Neural-network predictions for materials that may not exist

ML-r2SCAN+rVV10 run on Ta5Te8 (P-3m1, no. 164) finished: plasma frequency ωp = 1.76 eV
ML-r²SCAN run on CrGa4 (Im-3m, no. 229) finished: plasma frequency ωp = 1.68 eV
ML-r²SCAN run on Er14Ti7Cr (C2/m, no. 12) finished: r2SCAN plasma frequency = 1.40 eV
ML-r²SCAN run on Pd5Pb3 (Pmma, no. 51) finished: plasma frequency ωp = 3.44 eV